Predictions of a model fitted to DFT for real and hypothetical materials (not simulated directly):

With ML-r2SCAN+U and HSE06, we obtain for CdWF6 in R-3 a highest polar longitudinal frequency of 636 cm-1.